Estimated by a model fitted to DFT

compound & theory & remark & result \\
\hline
CsCl-type TbMg(111) with a face-centered cubic Rh(100) overlayer & ML-estimated r2SCAN+rVV10 & - & work of separation per unit area 4.3 J m⁻² \\
Pbcn V2C(110) on I4/m Nb5Te4(110) & ML-estimated r2SCAN+rVV10 & - & work of separation per unit area 2.37 J m⁻² \\
CuZn(110)/Si-terminated A15-structured V$_{3}$Si(111) stack & ML-estimated r2SCAN+rVV10 & this method has passed no lab check, and failed one on pairs that react & interface separation energy 3.22 J m⁻² \\
tetragonal MgF$_{2}$(101) with an α-B$_{6}$O(10-11) overlayer & ML-estimated r2SCAN+rVV10 & - & work of separation per unit area 1.82 J m⁻² \\
cubic CsPbBr$_{3}$(110) with a hexagonal Cd(10-10) overlayer & ML-estimated r2SCAN+rVV10 & this method failed a lab check: work of separation & work of separation per unit area 0.3 J m⁻² \\
P63/mmc Ti(0001) on Fd-3m Ge(111) & ML-estimated r2SCAN+rVV10 & this method failed a lab check: work of separation & work of separation per unit area 3.22 J m⁻² \\
trigonal ZrSe$_{2}$(0001) with a L12 NbRh$_{3}$(110) overlayer & ML-estimated r2SCAN+rVV10 & this method failed a lab check: work of separation & work of separation per unit area 1.76 J m⁻² \\
orthorhombic FeSe$_{2}$(001) with an orthorhombic Si$_{2}$N$_{2}$O(100) overlayer & ML-estimated r2SCAN+rVV10 & - & work of separation per unit area 2.11 J m⁻² \\
orthorhombic Al$_{2}$TiO$_{5}$(010) with a FeSi-type PdGa(110) overlayer & ML-estimated r2SCAN+rVV10 & this method failed a lab check: work of separation & work of separation per unit area 0.87 J m⁻² \\
rhombohedral MoS$_{2}$(0001) with a hexagonal Re(0001) overlayer & ML-estimated r2SCAN+rVV10 & this method failed a lab check: work of separation & work of separation per unit area 1.55 J m⁻² \\
hexagonal TaB$_{2}$(0001) with a tetragonal Pt$_{2}$Si(100) overlayer & ML-estimated r2SCAN+rVV10 & - & work of separation per unit area 4.38 J m⁻² \\
P63/mmc Dy(10-10) on I4/mcm Ir3Si(101) & ML-estimated r2SCAN+rVV10 & - & work of separation per unit area 4.45 J m⁻² \\
cubic CuCl(110) with a CaF2-type NiSi$_{2}$(110) overlayer & ML-estimated r2SCAN+rVV10 & this method failed a lab check: work of separation & work of separation per unit area 1.06 J m⁻² \\
tetragonal Sr$_{4}$As$_{2}$O(101) with a tetragonal Nb$_{4}$N$_{5}$(100) overlayer & ML-estimated r2SCAN+rVV10 & this method failed a lab check: work of separation & work of separation per unit area 1.16 J m⁻² \\
tetragonal HgCdTe$_{2}$(100) [zincblende (110)] with a CsCl-type ErMg(110) overlayer & ML-estimated r2SCAN+rVV10 & this method failed a lab check: work of separation & work of separation per unit area 1.99 J m⁻² \\
SiO$_{2}$(001) [P4$_{1}$2$_{1}$2] with a cubic SrZrO$_{3}$(110) overlayer & ML-estimated r2SCAN+rVV10 & - & work of separation per unit area 2.87 J m⁻² \\
Pnma Cr3C2(001) on P63mc MoN(10-10) & ML-estimated r2SCAN+rVV10 & - & work of separation per unit area 5.44 J m⁻² \\
P63/mmc Co(10-10) on P2/c YTaO4(010) & ML-estimated r2SCAN+rVV10 & this method failed a lab check: work of separation & work of separation per unit area 0.89 J m⁻² \\
rhombohedral KPrS$_{2}$(10-14) with a monoclinic MoTe$_{2}$(001) overlayer & ML-estimated r2SCAN+rVV10 & this method failed a lab check: work of separation & work of separation per unit area 0.36 J m⁻² \\
Pnnm Zr2Se(010) on Pm-3m TiTc(111) & ML-estimated r2SCAN+rVV10 & - & work of separation per unit area 3.68 J m⁻² \\
tetragonal Ba$_{2}$ZrO$_{4}$(001) with an orthorhombic V$_{3}$B$_{4}$(112) overlayer & ML-estimated r2SCAN+rVV10 & this method failed a lab check: work of separation & work of separation per unit area 1.04 J m⁻² \\
Fd-3m MgAl2O4(100) on Ibam SiSe2(110) & ML-estimated r2SCAN+rVV10 & - & work of separation per unit area 0.39 J m⁻² \\
P63/mmc Tm(10-10) on I4/mmm Sr3Ti2O7(001) & ML-estimated r2SCAN+rVV10 & this method failed a lab check: work of separation & work of separation per unit area 1.72 J m⁻² \\
B3 BeTe(110) with an orthorhombic Pd$_{3}$B(001) overlayer & ML-estimated r2SCAN+rVV10 & this method failed a lab check: work of separation & work of separation per unit area 1.36 J m⁻² \\
rhombohedral B$_{6}$P(0001) with a rhombohedral NaRhO$_{2}$(0001) overlayer & ML-estimated r2SCAN+rVV10 & - & work of separation per unit area 0.93 J m⁻² \\
tetragonal Cu$_{2}$CdSiTe$_{4}$(110) with a face-centered cubic Pt(100) overlayer & ML-estimated r2SCAN+rVV10 & this method failed a lab check: work of separation & work of separation per unit area 2.4 J m⁻² \\
tetragonal BaS$_{3}$(001) with an orthorhombic Ca$_{2}$Sn(100) overlayer & ML-estimated r2SCAN+rVV10 & - & work of separation per unit area 1.52 J m⁻² \\
I4/mmm K2MgH4(001) on Fm-3m SrF2(110) & ML-estimated r2SCAN+rVV10 & - & work of separation per unit area 0.59 J m⁻² \\
orthorhombic Sr$_{2}$PdO$_{3}$(001) with a B2 LiTl(111) overlayer & ML-estimated r2SCAN+rVV10 & this method failed a lab check: work of separation & work of separation per unit area 1.24 J m⁻² \\
Bi(0001)/Ti-terminated 312 MAX-structured Ti$_{3}$SiC$_{2}$(0001) stack & ML-estimated r2SCAN+rVV10 & this method has passed no lab check, and failed one on pairs that react & interface separation energy 2.23 J m⁻² \\
Cd(0001) on HfGeO4(001) (scheelite structure) & ML-estimated r2SCAN+rVV10 & this method failed a lab check: a work of adhesion's change between two substrates & interface separation energy 0.5 J m⁻² \\
hexagonal LaCu$_{2}$(0001) with a CrB-type NiB(010) overlayer & ML-estimated r2SCAN+rVV10 & - & work of separation per unit area 2.93 J m⁻² \\